Calculated results with some random noise added

crystal & space group & system & theory & remark & result \\
\hline
hexagonal La2O3 & P-3m1 & N on O's site next to Y on La's site & approximate HSE06 & the host may rearrange around N_O–Y_La(+4); the host may rearrange around N_O–Y_La(+3) & +4/+3 charge-state transition energy above the VBM 1.96 eV \\
monoclinic HfO2 & - & Ca_Hf-H_i complex & approximate HSE06 & the host may rearrange around Ca_Hf–H_i(+2); the host may rearrange around Ca_Hf–H_i(+1) & energy of the +2/+1 transition above the valence band top -0.17 eV \\
C-type Y2O3 & - & Hf substituting for Y with the O vacancy as its nearest neighbour & approximate HSE06 & - & +2/+1 thermodynamic level (from VBM) 4.26 eV \\
α-Al2O3 & R-3c & F_O-Ti_Al complex & approximate HSE06 & - & transition level above valence band (+1/0) 5.15 eV \\
3C-SiC & F-43m & B on the C site & approximate HSE06 & - & ε(0/-1) − E_V 0.72 eV \\
Si-I & - & As_Si-P_Si complex & approximate HSE06 & - & +2/+1 level relative to the VBM 0.53 eV \\